Estimates, from a fitted model

# ML-estimated volume per atom [Å³]; ML-estimated bulk modulus K [gigapascals]
SrHfSn0.04Ge1.96S7, 23.4, 40.2
MoMn3As12S23, 22.4, 22.8
Co3Y2Si5, 14.80, 144
Nd6TeO12 (R-3), 14.88, 149
NaH6NO6, 9.67, 19.1
InCu2Se3, 23.0, 61
BiAlSeBr4 (I-4), 32.1, 15.3
HgTe0.15Se0.85, 28.8, 53
Hg9N5Cl6, 21.6, 43.9
ReGe, 14.80, 224
HoTaS1.6O2.4, 15.72, 125
DyGa1.85Si0.15, 20.3, 82
Ta4S7, 18.70, 66
Co2GaBO5, 10.00, 149
CaRbZnH4 (P213), 16.23, 24.7
LuPZnO, 16.02, 116
SnEuLiO4, 12.42, 122
Cr2Cd2H2OF10, 11.98, 62
K2TeS4, 28.5, 16.8
H2SeNF5, 12.11, 12.9
TmLi, 25.6, 29.6
Ni3V2SrH2O10, 10.97, 89
Pd3Se4, 20.2, 61
Ba5P3H, 31.7, 32.4